# Learned estimates of DFT results for possibly hypothetical materials (not first-principles results)

VCr$_{2}$InF$_{8}$ (space group P-1), Va$_\text{F}^{0}$ center, fluorine-rich environment by ML-r²SCAN → formation energy 5.20 eV
La$_{4}$Ag$_{2}$N (space group I4/mmm), Vac$_\text{La}^{0}$ center, lanthanum-rich environment by ML-r²SCAN → formation energy 1.67 eV
Cr$_{2}$(HPO$_{3}$)$_{3}$ (space group P6$_{3}$/m), Vac$_\text{H}^{0}$ center, hydrogen-rich environment by ML-r²SCAN+U → formation energy 1.62 eV
In$_{2}$AsP (space group I-42d), Vac$_\text{In}^{0}$ center, indium-rich environment by ML-r²SCAN → formation energy 4.05 eV
Zr$_{2}$Ta$_{4}$C$_{2}$N$_{3}$ (space group P4$_{2}$/mnm), Vac$_\text{Zr}^{0}$ center, zirconium-rich environment by ML-r²SCAN → formation energy 3.42 eV
LiFeIr$_{3}$Ga (space group P-6), Vac$_\text{Fe}^{0}$ center, iron-rich environment by ML-r²SCAN → formation energy 2.14 eV
Ge$_{3}$SnTe$_{4}$ (space group P4/mmm), Vac$_\text{Te}^{0}$ center, tellurium-rich environment by ML-r²SCAN+rVV10 → formation energy 1.87 eV
LaY$_{3}$(BO$_{3}$)$_{4}$ (space group R32), Vac$_\text{O}^{0}$ center, oxygen-rich environment by ML-r²SCAN → formation energy 6.46 eV
Ba(OCN)$_{2}$ (space group C2/c), Vac$_\text{Ba}^{0}$ center, barium-rich environment by ML-r²SCAN → formation energy 10.69 eV
Pb$_{2}$Be$_{8}$InSbO$_{14}$ (space group Pmc2$_{1}$), Vac$_\text{O}^{0}$ center, oxygen-rich environment by ML-r²SCAN → formation energy 4.38 eV
Ti6CuC4 (space group Cmcm), neutral C vacancy, C-rich by ML-r²SCAN → formation energy 2.25 eV
Li$_{2}$ScGe$_{2}$ (space group I4/mmm), Vac$_\text{Sc}^{0}$ center, scandium-rich environment by ML-r²SCAN → formation energy 3.04 eV
Mg$_{4}$Sc$_{6}$O$_{12}$Te (space group I-43m), Vac$_\text{Te}^{0}$ center, tellurium-rich environment by ML-r²SCAN → formation energy 4.15 eV
TmGeN$_{2}$ (space group Fd-3m), Vac$_\text{N}^{0}$ center, nitrogen-rich environment by ML-r²SCAN → formation energy 0.94 eV
AlSe (space group P63mc), neutral Al vacancy, Al-rich by ML-r²SCAN+rVV10 → formation energy 2.40 eV
YCu4Tl (space group F-43m), neutral Tl vacancy, Tl-rich by ML-r²SCAN → formation energy 1.60 eV
Cs$_{2}$Ac$_{2}$PaS$_{6}$ (space group C2/m), Vac$_\text{S}^{0}$ center, sulfur-rich environment by ML-r²SCAN+rVV10 → formation energy 4.97 eV
NaIn$_{3}$P$_{2}$Se$_{2}$ (space group P-4m2), Vac$_\text{Na}^{0}$ center, sodium-rich environment by ML-r²SCAN+rVV10 → formation energy 2.67 eV
La$_{6}$GeSb$_{2}$Se$_{3}$ (space group C2/m), Vac$_\text{Sb}^{0}$ center, antimony-rich environment by ML-r²SCAN+rVV10 → formation energy 3.90 eV
GeSb$_{2}$S$_{4}$ (space group R-3m), Vac$_\text{S}^{0}$ center, sulfur-rich environment by ML-HSE06+D3 → formation energy 1.38 eV
GeSnO$_{4}$ (space group I4$_{1}$md), Vac$_\text{O}^{0}$ center, oxygen-rich environment by ML-r²SCAN+U → formation energy 4.31 eV
Ba$_{2}$Ce$_{2}$GeO$_{8}$ (space group Cc), Vac$_\text{O}^{0}$ center, oxygen-rich environment by ML-r²SCAN → formation energy 3.26 eV
Sc$_{4}$NiPt$_{2}$ (space group R-3m), Vac$_\text{Sc}^{0}$ center, scandium-rich environment by ML-r²SCAN → formation energy 1.79 eV
MgPt$_{3}$Cu$_{2}$ (space group Cmmm), Vac$_\text{Pt}^{0}$ center, platinum-rich environment by ML-r²SCAN → formation energy 1.58 eV